Estimates, from a fitted model

# ML-estimated volume per atom V₀ [Å³]; ML-estimated heat of formation [eV/atom]; ML-estimated bulk modulus B [gigapascals]; ML-estimated thermal conductivity [W/(m K)]; ML-estimated Debye temperature θ_D [K]
Er2CF2 = 14.50 -2.69 106 4.2 368
potassium praseodymium oxide K2PrO3 = 18.63 -2.50 55 2.2 307
GeP2I18C6F4 = 33.8 -0.21 9.2 0.9 108
Re3P7 [Im-3m] = 14.48 -0.46 212 15 530
CrN2 = 7.92 -0.38 332 56 1003
scandium gallium bismuth oxide Sc2Ga2Bi2O9 = 13.21 -2.41 105 2.7 397
intermetallic Ca5Al4Ni15 = 14.74 -0.38 110 29 382
Li21Te3AgO20 = 9.56 -1.99 82 3.0 583
Mn5P0.99Sb0.01B2 = 10.01 -0.47 177 12 590
Cs7ZrAl3NbAs7 = 33.4 -0.74 23.5 0.69 156
Zr0.4Ti0.6S1.58Se0.39 = 20.9 -1.52 44.0 3.3 281
manganese bromide Mn2Br = 19.82 -0.53 35.1 3.1 224
yttrium telluride Y8Te = 31.8 -0.41 44.9 4.0 235
La7Fe3IO13 = 15.66 -3.11 110 2.2 342
tetragonal intermetallic Nd2Cu2Bi [P4/mbm] = 23.5 -0.54 64 10 207
Li6ZrAs2O10 = 10.77 -2.40 71 2.3 533
IrSi0.3Ge2.7 = 16.81 -0.22 140 5.8 295
intermetallic Mg5Mn6 = 16.99 0.00 63 9 390
AgSClO3 = 16.18 -1.07 24.1 0.70 197
NaHC4Br2O4 = 15.84 -0.77 12.4 1.8 212
CsBaP3H3N3O6 = 13.78 -1.84 32.3 1.3 306
barium tungsten gold oxide Ba4W2Au2O13 = 14.85 -2.31 105 1.8 278
lanthanum strontium bromide La4Sr2Br5 = 33.1 -1.80 37.5 14 183
BH12W2I3O2 = 14.62 -0.42 14.5 1.3 169